crystal & space group & method & plasma frequency [eV] \\
\hline
Ca2U4TaAl5Ni8 & Amm2 & ML-r2SCAN & 1.6 \\
Au6Ga2Sb & I-4m2 & ML-r2SCAN & 5.4 \\
Cu6SnIn & P-6m2 & ML-r2SCAN & 7.5 \\
CrNi2Sn3 & Cmmm & ML-r2SCAN & 3.3 \\
ZrNbCTe & P-3m1 & ML-r2SCAN & 3.8 \\
NbMnNi & P-62m & ML-r2SCAN & 2.3 \\
MnPd2Zn2 & Cmmm & ML-r2SCAN & 5.0 \\
Sr3Ga5 & Cmcm & ML-r2SCAN & 2.6 \\